# Estimates from a network trained on simulations for materials that may not exist

When AlSnS (C2/m, no. 12) is calculated with ML-r2SCAN+rVV10, the predicted VBM–CBM gap is 0.00 eV.

We ran ML-r²SCAN on Al3PdSc3Ge2 (P-62m, no. 189) and found that its predicted VBM–CBM gap is 0.00 eV.

When Ir15Os3W14 (P1, no. 1) is calculated with ML-r²SCAN, the predicted VBM–CBM gap is 0.00 eV.

We ran ML-r²SCAN on Mo5SrSi (I4/mmm, no. 139) and found that its predicted VBM–CBM gap is 0.00 eV.

When NiAgTi2 (P4/nmm, no. 129) is calculated with ML-r²SCAN, the predicted VBM–CBM gap is 0.00 eV.

When Co4ScLaB4 (P4/mmm, no. 123) is calculated with ML-r²SCAN, the predicted VBM–CBM gap is 0.00 eV.

When Pt2NiMo (Pmmn, no. 59) is calculated with ML-r²SCAN, the predicted VBM–CBM gap is 0.00 eV.

When PuNiHgO6 (P2_1, no. 4) is calculated with ML-r2SCAN+U, the predicted VBM–CBM gap is 0.83 eV.

When CaHg3BrF (P4/nmm) is calculated with ML-r²SCAN, the predicted VBM–CBM gap is 0.00 eV.

When Hf2PtS5 (P-1, no. 2) is calculated with ML-r2SCAN+rVV10, the predicted VBM–CBM gap is 0.54 eV.

We ran ML-r²SCAN on Zn5RhDy2 (Cmcm, no. 63) (remark: 4f levels left out) and found that its predicted VBM–CBM gap is 0.00 eV.

When C10H16 (P-42_1c, no. 114) is calculated with ML-r2SCAN+rVV10, the predicted VBM–CBM gap is 5.65 eV.